Neural-network predictions for materials that may not exist (not first-principles results):

We ran ML-r2SCAN on Zr₁₅Sc [P6̄m2] and found that its shear elastic modulus is 41.5 GPa.
We ran ML-r2SCAN+rVV10 with HSE06 band edges on monolayer SnO on AuAl2(111) (remark: this method failed a lab check) and found that its Φ_Bn is 1.62 eV.